K₃Y₂SbSe₆ in C2/m by ML-r²SCAN+rVV10 → mh 1.86 m_e
film of fcc Ag(111) on tetragonal BaCu₂O₂(001) by ML-r²SCAN+rVV10 with HSE06 band edges (remark: this method failed a lab check) → Schottky barrier Φn 1.35 eV
C₈H₁₀Li₄O₁₃ in C222₁, at 300 K by ML-r2SCAN → kL (no isotope scattering) 1.57 W/m·K
amorphous Pt48Si46Al6 oxide by ML-r²SCAN+rVV10 (remark: a learned potential made the glass) → ρ 4.97 g/cm3
Si₁₋ₓGeₓ (x = 0.75)–Si₁₋ₓGeₓ (x = 0.40625) heterointerface, coherently strained to (110)-oriented Si₀.₂₅Ge₀.₇₅ by ML-HSE06 + spin-orbit coupling (remark: this method failed a lab check) → VBM of Si₀.₂₅Ge₀.₇₅ relative to Si₀.₅₉₃₇₅Ge₀.₄₀₆₂₅ 0.22 eV
Si(110) contacted by LaCu₂ by ML-r²SCAN with HSE06 band edges (remark: this method failed a lab check) → Schottky barrier Φn 0.47 eV
BaTiO3/LaAl0.25Sc0.75O3 on PrScO3(001) by an ML model of a dielectric-dependent hybrid + spin-orbit coupling (remark: this method failed a lab check) → VBM of BaTiO₃ relative to LaAl₀.₂₅Sc₀.₇₅O₃ 0.32 eV
amorphous Al47Si36Fe17 oxide by ML-r2SCAN (remark: a learned potential made the glass) → static k value 6.95
Ga₄Ge₃Ru in P4̄m2, neutral Ge monovacancy, Ge-rich by ML-r2SCAN → formation energy 1.17 eV
TiGe₃N₅ in P6₃/mmc by ML-r2SCAN → shear modulus 63 GPa
Zn2(TlO3)F in Pbca, neutral O vacancy, O-rich by ML-r2SCAN → formation energy 1.83 eV
LiCrHP₂O₇ in P1̄, substitutional N on the Cr site, in the growth that favours it most by ML-r²SCAN with HSE06 band edges (remark: further charges may be stable) → formation energy with the Fermi level at midgap 3.32 eV